Estimated by a model fitted to DFT

[ML-predicted DFT (r2SCAN)] zinc-blende GaP, migration of the Si interstitial, charge state +2: migration barrier = 1.34 eV
[ML-estimated DFT (r2SCAN)] cuprite Cu2O, migration of the As interstitial, charge state -1: migration barrier = 0.64 eV